Estimated by a model fitted to DFT

1. Hf3Ge2(110) [P4/mbm]/Li2PdO2(001) [Immm] junction: surrogate r2SCAN+rVV10 (remark: this method failed a lab check: work of separation) interfacial work of separation 1.94 J/m^2